Machine-learning estimates, not calculations

wurtzite GaN, one Br atom in place of a host N atom immediately neighbouring the Ge-on-Ga substitution by ML-predicted HSE06 → binding energy (attraction positive) for Br_N(0) + Ge_Ga(+1) → Br_N–Ge_Ga(+1) 0.36 eV